A fitted model's guesses for materials that may not exist

ML-HSE06 with spin–orbit coupling gives the junction between GaP0.125As0.875 and In0.125Al0.875P0.625Sb0.375 on a (001) In0.625Al0.375As substrate (remark: this method failed a lab check) a valence band offset (GaAs0.875P0.125 relative to In0.125Al0.875P0.625Sb0.375) of 0.27 eV.
ML-hybrid DFT (HSE06) gives amorphous Mg62Sb30Ti8 oxide (remark: a learned potential made the glass) an estimated E_gap (incl. tail states) of 4.19 eV.
ML-DFT (r2SCAN) predicts that an amorphous SiO2/HfO2 gate stack with 75% Sn–25% Nb oxide dipole layer (remark: a learned potential made the glass; this method failed a lab check; the HfO2 is largely crystalline) has a gate threshold voltage shift of -0.092 V.
ML-hybrid DFT (HSE06) predicts that Mo2InRbO8(01-12) surface [P-3m1, #164] (from the bulk band edges) has a VBM depth below vacuum of 9.09 eV.
ML-r²SCAN+rVV10 with HSE06 band edges gives Im-3m Nb(110) on Pnma Sb2Se3(100) (remark: this method failed a lab check) a Schottky barrier to the conduction band of 0.63 eV.
ML-r²SCAN+rVV10 with HSE06 band edges gives monolayer ZrS3 on Pt(110) (remark: this method failed a lab check) a Schottky barrier to the conduction band of 0.35 eV.
ML-HSE06 with spin–orbit coupling predicts that the junction between GaP0.3125As0.6875 and GaAs on a (001) InP substrate (remark: this method failed a lab check) has a valence band offset (GaAs0.6875P0.3125 relative to GaAs) of -0.05 eV.
an ML model of the study of a defect (r²SCAN+rVV10, against HSE06's band edges) predicts that P_S in SrSI [C2/m, #12] (remark: further charges may be stable) has an E_form (mid-gap Fermi level, growth conditions favoring the defect) of 3.40 eV.
ML-r²SCAN+rVV10 predicts that the 1L-BiOCl/Ni(100) interface has an unrelaxed interfacial cleavage energy of 0.72 J m-2.
ML-hybrid DFT (HSE06) gives ErHf7AsRhO20 [P-3m1, #164] a high-frequency dielectric constant ε∞ of 4.92.
ML-r²SCAN+rVV10 with HSE06 band edges predicts that Tl(0001)/rock salt-structured NaCl(001) has a Schottky barrier to the conduction band of 2.48 eV.
ML-r²SCAN+rVV10 gives Ir3Pd6CsTe18 [P-31m, #162] a G of 21.7 GPa.
ML-DFT (r2SCAN) predicts that SnAl2LaSi [I4mm, #107] has a G of 24.0 GPa.
ML-DFT-PBEsol predicts that NbZrLiN3(100) surface [Cmcm, #63] has a γ_surf of 1.28 J m-2.
ML-r²SCAN+rVV10 predicts that the (100) surface of Rb2Sr2HfTi2O8F2 [Fmm2] has a VBM depth below vacuum of 3.20 eV.
ML-DFT (r2SCAN) predicts that the uranium–sodium anti-site defect pair in U3NaCs3S8 [R-3m, #166] (charge: 0) has a site-exchange energy for two neighboring atoms of 1.31 eV.
ML-DFT (r2SCAN) predicts that Pa and Au on each other's sites in Pa2CuAu3 [Pmm2] (charge: 0) has a site-exchange energy for two neighboring atoms of 1.81 eV.
ML-r²SCAN with HSE06 band edges gives the PdAs2/diamond(111) contact (remark: this method failed a lab check) a Schottky barrier to the conduction band of 4.05 eV.
an ML model of a learned potential predicts that amorphous Sb18Si9Te59Se14 has a mass density of 5.30 g cm⁻³.
ML-DFT (r2SCAN) predicts that a-Ta–Si–Ti–O–N (21.7 at.% Ta, 9.4 at.% Si, 1.3 at.% Ti, 52.1 at.% O and 15.6 at.% N) (remark: a learned potential made the glass) has a formation energy per atom (ΔEf) of -2.42 eV per atom.
ML-r²SCAN+rVV10 predicts that Ag(111)/TiO2-terminated cubic perovskite-structured SrTiO3(001) (remark: this method failed a lab check) has an interface separation energy of 0.84 J m-2.
ML-r²SCAN+rVV10 with HSE06 band edges predicts that As vacancy in Ca3TaAs3O [Pnma] (remark: further charges may be stable) has a (0/+) thermodynamic transition level above the valence band edge of 1.52 eV.
ML-DFT (r2SCAN) gives PuYBa2O6 [C2/m, #12] an estimated energy gap of 1.32 eV.
ML-DFT (r2SCAN) gives In4Mg7Sr3 [C2/m, #12] a ħω_p of 3.35 eV.
ML-r²SCAN+rVV10 gives a-C:H (56 at.% C and 44 at.% H, 1.947 g/cm3) (remark: a learned potential made the glass) an elastic modulus of 155 GPa.
ML-r²SCAN with HSE06 band edges predicts that the AuCu3/InGaP2(110) contact (remark: this method failed a lab check) has a Schottky barrier to the conduction band of 0.94 eV.
ML-PBE0 predicts that BaTc3F [P-6m2, #187] (remark: without LO-TO splitting) has a highest optical phonon frequency at Γ of 356 cm⁻¹.
ML-DFT (r2SCAN) predicts that Mo7PtGeS8 [P21/m, #11] has a bulk modulus B of 60 GPa.
ML-HSE06 with spin–orbit coupling gives Al0.1875Ga0.8125N/Cd0.125Zn0.875O on Al0.1875Ga0.8125N(0001) (remark: this method failed a lab check) a conduction band offset (Cd0.125Zn0.875O relative to Al0.1875Ga0.8125N) of -0.93 eV.
ML-r²SCAN and r²SCAN+rVV10 gives ordered Si2.625Sn0.375As2Se2.625S0.375 [P1, #1] a high-frequency dielectric constant ε∞ of 7.56.
ML-r²SCAN+D4 predicts that TiY(110) surface [P4/nmm, #129] has an E_vac − EF of 3.35 eV.
ML-r²SCAN+rVV10 with HSE06 band edges gives Ru(0001) on SiO2(110) (rutile structure) a Schottky barrier to the conduction band of 3.80 eV.